Machine-learning estimates for real and hypothetical materials

Formula, Space group, Functional, Photon energy at which the direct absorption coefficient reaches 1 μm⁻¹ [eV]
tetragonal indium tellurate (In2TeO6), P42/mnm, ML-r2SCAN shifted to the HSE06 gap, 3.42
triclinic Cu2WMoO8, P-1, ML-r2SCAN shifted to the HSE06 gap, 3.33
trigonal In2Te2O, P3m1, ML-r2SCAN+rVV10 shifted to the HSE06 gap, 1.33
orthorhombic TlTi2F7, Cmmm, ML-r2SCAN+U shifted to the HSE06 gap, 3.58
monoclinic FeSnF5, C2/c, ML-r2SCAN shifted to the HSE06 gap, 3.21
CaCN2, Pnma, ML-r2SCAN shifted to the HSE06 gap, 5.83
SrNiSi2O7, P-1, ML-r2SCAN shifted to the HSE06 gap, 2.16
Y3CoSiS7, P63, ML-r2SCAN shifted to the HSE06 gap, 2.12
triclinic C9H8SrN4O3, P-1, ML-r2SCAN+rVV10 shifted to the HSE06 gap, 4.14
Cs2PaF6, P-3m1, ML-r2SCAN shifted to the HSE06 gap, 4.84
orthorhombic K2LiInP2, Ibam, ML-r2SCAN shifted to the HSE06 gap, 2.22
cubic C20H14MgN16S2, P-43m, ML-r2SCAN+rVV10 shifted to the HSE06 gap, 4.12